Properties predicted by machine learning for real and hypothetical materials:

compound, theory, remark, predicted Tauc gap [eV]
non-crystalline ZrO₂-GeO₂ (molar ratio 52:48), ML-r2SCAN with HSE06's shift, a learned potential made the glass; this method failed a lab check, 5.15
amorphous Zr69Al21Ti10 oxide, ML-r2SCAN with HSE06's shift, a learned potential made the glass; this method failed a lab check, 4.54
non-crystalline Te₇₅As₁₃S₁₂, ML-r2SCAN with HSE06's shift, a learned potential made the glass; this method failed a lab check, 0.58
amorphous La56B44 oxynitride with 49% N, ML-r2SCAN with HSE06's shift, a learned potential made the glass; this method failed a lab check, 3.52
non-crystalline Se₇₂Ge₁₇S₁₁, ML-r2SCAN with HSE06's shift, a learned potential made the glass; this method failed a lab check, 1.77
amorphous Al87Y13 oxide, ML-r2SCAN with HSE06's shift, a learned potential made the glass; this method failed a lab check, 5.80
non-crystalline TiO₂-ZrO₂-Al₂O₃ (molar ratio 48.9:44.7:6.4), ML-r2SCAN with HSE06's shift, a learned potential made the glass; this method failed a lab check, 4.25
amorphous Hf69B31 oxide, ML-r2SCAN with HSE06's shift, a learned potential made the glass; this method failed a lab check, 5.69
non-crystalline Se₇₁Sb₁₉As₁₀, ML-r2SCAN with HSE06's shift, a learned potential made the glass; this method failed a lab check, 1.29
amorphous Ta56La28Ti16 oxide, ML-r2SCAN with HSE06's shift, a learned potential made the glass; this method failed a lab check, 4.57
non-crystalline Al₂O₃-SrO-CaO (molar ratio 28.2:46.2:25.6), ML-r2SCAN with HSE06's shift, a learned potential made the glass; this method failed a lab check, 4.90
non-crystalline Al₀.₆₈Zr₀.₃₂O₀.₉₉N₀.₄₅, ML-r2SCAN with HSE06's shift, a learned potential made the glass; this method failed a lab check, 3.94